Sn2BeCaAs4 in I-4, #82 was studied in ML-r2SCAN and r2SCAN+rVV10, where its ion-clamped dielectric constant equals 11.6.
Within ML-hybrid DFT (HSE06), Y2SrBa3Sb2O12 in R3, #146 is found to have an ion-clamped dielectric constant of 3.74.
Within ML-DFT (r2SCAN), Ag2GeSiS4 in Pmn2_1, #31 is found to have an electronic part of the relative permittivity at the r²SCAN level of 7.30.
TaGaCuO5 in C2/c, #15 was studied in ML-hybrid DFT (HSE06), where its ion-clamped dielectric constant equals 4.13.
Within ML-hybrid DFT (HSE06), BaYCuTe3 in Cmcm is found to have an ion-clamped dielectric constant of 7.60.
Within ML-DFT (r2SCAN), Sr2AuPaS5 in Cmc21 is found to have an electronic part of the relative permittivity at the r²SCAN level of 6.88.
K2Tl3PuO6 in P1 was studied in ML-hybrid DFT (HSE06), where its ion-clamped dielectric constant equals 4.76.
Within ML-DFT (r2SCAN), C11H16Cl4 in P2_1, #4 is found to have an electronic part of the relative permittivity at the r²SCAN level of 2.58.
Within ML-DFT (r2SCAN), GaPrCa2O5 in P2_1, #4 is found to have an ion-clamped dielectric constant of 3.73.
Ho4Sr2Ge3Te9Se4 in P4/nbm, #125 was studied in ML-r2SCAN and r2SCAN+rVV10, where its ion-clamped dielectric constant equals 10.0.
Within ML-HSE06, on the structure from r2SCAN, Li3Al(BO3)2 in P-1 is found to have an ε∞ (HSE06) of 2.45.
Within ML-DFT (r2SCAN), NaYTe2 in R-3m is found to have an electronic part of the relative permittivity at the r²SCAN level of 6.47.
Within ML-DFT (r2SCAN), TiSn7Se16 in P1, #1 is found to have an ion-clamped dielectric constant of 8.2.
Within ML-hybrid DFT (HSE06), YbNaF4 in P1, #1 is found to have an ion-clamped dielectric constant of 2.16.
Within ML-hybrid DFT (HSE06), Sc12Rb3CsO20 in P2_1, #4 is found to have an ion-clamped dielectric constant of 3.41.
HgBi2O4 in P4_2/mbc, #135 was studied in ML-r2SCANh, where its ion-clamped dielectric constant equals 4.85.